crystal & symmetry & case & functional & remark & result \\
\hline
a-(SiO2)0.68(TeO2)0.22(GeO2)0.1 & - & - & ML-r2SCAN+rVV10 & a learned potential made the glass & ΔEf -2.43 eV/atom \\
hexagonal PdMgAs & P-62m & - & ML-PBEsol & - & modulus of rigidity (G) 28.2 GPa \\
tetragonal NiCoMn2 & P4/mmm & - & ML-r²SCAN & - & bulk modulus B0 164 GPa \\
orthorhombic CrLiF6 & Pnma & (100) face & ML-r2SCAN+U+rVV10 & - & ionization potential (IP) 8.99 eV \\
Sc contact to 3C-SiC (100) & - & - & ML-r²SCAN & - & interfacial energy γ 0.21 J/m^2 \\
rhombohedral Lu4Hf3Si2C6N2HF & R3m & - & ML-r²SCAN & - & bulk modulus B0 177 GPa \\
Sc3InCo2Ru6 & P3m1 & (0001) surface & ML-r²SCAN & - & surface energy per unit area 1.95 J/m^2 \\
FePt6Ge5 & Immm & (001) surface & ML-RPBE & - & energy of sulfur adsorption with the revised Perdew–Burke–Ernzerhof (RPBE) functional -0.34 eV \\